C18H17FO2Se [P-1, No. 2]; ML-r2SCAN+rVV10 shifted to the HSE06 gap; direct absorption at 589 nm: 0.0 per μm
CaBiAsO4 [Pnma, No. 62]; ML-r2SCAN shifted to the HSE06 gap; direct absorption at 589 nm: 0.0 per μm
TlNaRb2F6 [Fm-3m, No. 225]; ML-r2SCAN shifted to the HSE06 gap; direct absorption at 589 nm: 0.0 per μm
Sr2Hf3Mn4S12 [P4/nmm]; ML-r2SCAN shifted to the HSE06 gap; direct absorption at 589 nm: 0.4 per μm
Ba2VY2O6 [C2/m, No. 12]; ML-r2SCAN+U shifted to the HSE06 gap; direct absorption at 589 nm: 0.3 per μm
MoBaF5 [C2/c, No. 15]; ML-r2SCAN+U shifted to the HSE06 gap; direct absorption at 589 nm: 0.0 per μm
Cs2OsF6 [P-3m1]; ML-r2SCAN shifted to the HSE06 gap; direct absorption at 589 nm: 0.0 per μm
MgSr3SiO9 [C2/c, No. 15]; ML-r2SCAN shifted to the HSE06 gap; direct absorption at 589 nm: 0.0 per μm
Ca3BCNCl2 [Pnma, No. 62]; ML-r2SCAN shifted to the HSE06 gap; direct absorption at 589 nm: 0.0 per μm
BeV2Si21O48 [C2]; ML-r2SCAN+rVV10 shifted to the HSE06 gap; direct absorption at 589 nm: 0.0 per μm
Ba2SbO2SI [P21/m]; ML-r2SCAN+rVV10 shifted to the HSE06 gap; direct absorption at 589 nm: 0.0 per μm
MnRbF5 [Immm]; ML-r2SCAN+U shifted to the HSE06 gap; direct absorption at 589 nm: 0.0 per μm
C4H9O3ReS [P-1, No. 2]; ML-r2SCAN+rVV10 shifted to the HSE06 gap; direct absorption at 589 nm: 0.0 per μm
Mg2LiO2F [P-3m1, No. 164]; ML-r2SCAN+U shifted to the HSE06 gap; direct absorption at 589 nm: 0.0 per μm
Li26H38N4NiO4 [P-1]; ML-r2SCAN+rVV10 shifted to the HSE06 gap; direct absorption at 589 nm: 0.0 per μm
Zn3V2O18P4 [P-1, No. 2]; ML-r2SCAN shifted to the HSE06 gap; direct absorption at 589 nm: 0.0 per μm
Ni4MgS5 [P-6m2, No. 187]; ML-r2SCAN+rVV10 shifted to the HSE06 gap; direct absorption at 589 nm: 0.2 per μm
W2MnF12 [P-1, No. 2]; ML-r2SCAN+U+rVV10 shifted to the HSE06 gap; direct absorption at 589 nm: 0.0 per μm
Mn2Y2O7 [P-1, No. 2]; ML-r2SCAN+U shifted to the HSE06 gap; direct absorption at 589 nm: 0.0 per μm
BiFe3Pb4O14 [R-3m, No. 166]; ML-r2SCAN shifted to the HSE06 gap; direct absorption at 589 nm: 0.4 per μm
CsLiN2H4 [Pnma, No. 62]; ML-r2SCAN+rVV10 shifted to the HSE06 gap; direct absorption at 589 nm: 0.0 per μm
Nb2CuNaS4 [P-1, No. 2]; ML-r2SCAN+rVV10 shifted to the HSE06 gap; direct absorption at 589 nm: 22.7 per μm
Pr2NBrCl2 [Ibam, No. 72]; ML-r2SCAN+rVV10 shifted to the HSE06 gap; direct absorption at 589 nm: 0.0 per μm
Na6Ti3Te2RhO18 [P-1, No. 2]; ML-r2SCAN shifted to the HSE06 gap; direct absorption at 589 nm: 0.8 per μm